Output of a DFT surrogate for materials that may not exist.

ML-r2SCAN meta-GGA predicts that HfH2/3C-SiC(001) has an interface energy of 1.9 J/m².